## BaAl2Te4 (#66), calculated at 300 K
ML-r2SCAN+rVV10 results
κL (isotopically pure): 1.95 W/m·K

## CdIn4As4Se (R3m), at 300 K
ML-r2SCAN+rVV10 results
κL (isotopically pure): 10.1 W/m·K

## NaCuUSe3 (#63), calculated at 300 K
ML-r2SCAN+rVV10 results
κL (isotopically pure): 1.69 W/m·K

## Ca5Sn2As6 (#55), calculated at 300 K
ML-r2SCAN+rVV10 results
κL (isotopically pure): 1.55 W/m·K

## Ca3SrMg4I16 (#8), calculated at 300 K
ML-r2SCAN results
κL (isotopically pure): 0.37 W/m·K

## Mn3ReO6 (#1), calculated at 300 K
ML-r2SCAN+U results
κL (isotopically pure): 2.83 W/m·K

## Rb2LiYSb2 (#72)
ML-r2SCAN+rVV10 results
average lattice thermal conductivity κL at 300 K without isotope scattering (Boltzmann transport equation, r2SCAN): 1.42 W/m·K

## ZnGdAlO4 (#63), calculated at 300 K
ML-r2SCAN results
κL (isotopically pure): 8.4 W/m·K

## LaAg2F11 (Ibam), at 300 K
ML-r2SCAN results
κL (isotopically pure): 1.12 W/m·K

## AgInSeTe (#9), calculated at 300 K
ML-r2SCAN+rVV10 results
κL (isotopically pure): 0.86 W/m·K

## FeSn2(CN)6 (#147)
ML-r2SCAN results
average lattice thermal conductivity κL at 300 K without isotope scattering (Boltzmann transport equation, r2SCAN): 1.65 W/m·K

## CsBe4SnB3O11 (#14), calculated at 300 K
ML-r2SCAN results
κL (isotopically pure): 4.6 W/m·K

## AgMg2InSe4 (Pmn21), temperature: 300
ML-r2SCAN results
average lattice thermal conductivity κL at 300 K without isotope scattering (Boltzmann transport equation, r2SCAN): 1.95 W/m·K

## SrCa3O6 (Cmce), at 300 K
ML-r2SCAN results
κL (isotopically pure): 4.2 W/m·K

## Cs4Sc3Ta3O14 (#15), temperature: 300
ML-r2SCAN results
average lattice thermal conductivity κL at 300 K without isotope scattering (Boltzmann transport equation, r2SCAN): 1.89 W/m·K

## ZnGa2SiO6 (#137), calculated at 300 K
ML-r2SCAN+U results
κL (isotopically pure): 9.3 W/m·K

## Ca5Ga2P6 (#55), calculated at 300 K
ML-r2SCAN results
κL (isotopically pure): 3.9 W/m·K

## Al3In3Te12Ru (#148), calculated at 300 K
ML-r2SCAN results
κL (isotopically pure): 1.31 W/m·K

## PtPb2S6 (#2), calculated at 300 K
ML-r2SCAN+rVV10 results
κL (isotopically pure): 2.11 W/m·K

## Li2HfSnTe2Se2 (#5), calculated at 300 K
ML-r2SCAN+rVV10 results
κL (isotopically pure): 1.12 W/m·K

## BaSBr (Immm), temperature: 300
ML-r2SCAN+rVV10 results
average lattice thermal conductivity κL at 300 K without isotope scattering (Boltzmann transport equation, r2SCAN): 1.65 W/m·K

## Ca5Cr10Se8S12 (#6), calculated at 300 K
ML-r2SCAN+rVV10 results
κL (isotopically pure): 2.32 W/m·K

## Ba3Ge2B6O16 (#2), calculated at 300 K
ML-r2SCAN results
κL (isotopically pure): 2.43 W/m·K

## RbZnBAs2O8 (P-1), at 300 K
ML-r2SCAN results
κL (isotopically pure): 1.19 W/m·K

## half-Heusler ZrRhBi, calculated at 300 K
ML-r2SCAN results
κL (isotopically pure): 13.3 W/m·K

## CsLiZnSiS4 (#12), temperature: 300
ML-r2SCAN+rVV10 results
average lattice thermal conductivity κL at 300 K without isotope scattering (Boltzmann transport equation, r2SCAN): 1.40 W/m·K

## FeGaTeO6 (C2/c), at 300 K
ML-r2SCAN results
κL (isotopically pure): 8.9 W/m·K

## BaSrTa4O12 (#2), calculated at 300 K
ML-r2SCAN results
κL (isotopically pure): 2.52 W/m·K

## K2RbInAs2 (#72), calculated at 300 K
ML-r2SCAN+rVV10 results
κL (isotopically pure): 0.89 W/m·K

## Tl3Y2BiSe6 (#12), temperature: 300
ML-r2SCAN+rVV10 results
average lattice thermal conductivity κL at 300 K without isotope scattering (Boltzmann transport equation, r2SCAN): 0.86 W/m·K

## RaAc3Zn2N3O15 (#15), calculated at 300 K
ML-r2SCAN results
κL (isotopically pure): 1.20 W/m·K

## TiRuAl2 (#216), calculated at 300 K
ML-r2SCAN results
κL (isotopically pure): 10.2 W/m·K